Estimates for ideal, clean interfaces

Q: What does ML-estimated r2SCAN+rVV10 give for I-42d CdSnP2(101) on F-43m CuI(110)?
A: The W_sep is 0.6 J m⁻².

Task: estimate the ML-estimated r2SCAN+rVV10 result for the NbC(100)/CsS(011) interface (remark: this method failed a lab check: work of separation).
Answer: W_sep 0.4 J m⁻²

Q: What does ML-estimated r2SCAN+rVV10 give for C2/m TaSb2(10-1) on P-3m1 Ta2C(0001)?
A: The W_sep is 2.6 J m⁻².

Task: estimate the ML-estimated r2SCAN+rVV10 result for the Cs(100)/V3B4(001) interface.
Answer: W_sep 0.5 J m⁻²

Task: estimate the ML-estimated r2SCAN+rVV10 result for the hexagonal Co(10-10)/ZrGe(001) interface.
Answer: W_sep 3.1 J m⁻²

Q: What does ML-estimated r2SCAN+rVV10 give for I41/amd WB(001) on Im-3m Li(100)?
A: The W_sep is 2.2 J m⁻².

Task: estimate the ML-estimated r2SCAN+rVV10 result for Pm-3m SrMg(110) on Pnma PdGe(101).
Answer: W_sep 2 J m⁻²

Task: estimate the ML-estimated r2SCAN+rVV10 result for the In(110)/SrPd2(110) interface.
Answer: W_sep 2.3 J m⁻²

Q: What does ML-estimated r2SCAN+rVV10 give for the CaTi2O4(001)/Ir2Si(001) interface?
A: The W_sep is 2.1 J m⁻².

Q: What does ML-estimated r2SCAN+rVV10 give for the ErSb(100)/CaTe(100) interface (remark: this method failed a lab check: work of separation)?
A: The W_sep is 1 J m⁻².

Task: estimate the ML-estimated r2SCAN+rVV10 result for Fm-3m Cu(110) on C2/m AlNbO4(001) (remark: this method failed a lab check: work of separation).
Answer: W_sep 0.9 J m⁻²

Q: What does ML-estimated r2SCAN+rVV10 give for the Cu2HgSiS4(110)/LuVO4(110) interface?
A: The W_sep is 0.5 J m⁻².